Estimates, from a fitted model

ML-estimated Young's modulus [GPa]:
K<sub>4</sub>Si<sub>5</sub>O<sub>12</sub> 68
Ta<sub>3</sub>AsTe<sub>3</sub> 90
Fd-3m Ti0.21Nb0.15V2.01Cr0.63 140
Re<sub>0.99</sub>Mo<sub>0.01</sub> 450
Fe<sub>0.94</sub>Rh<sub>1.06</sub> 170
Li7CrN4 140
Fe<sub>2</sub>PbS<sub>4</sub> 42
Gd<sub>0.1</sub>Y<sub>1.9</sub>Mn<sub>17</sub>C<sub>1.77</sub> 170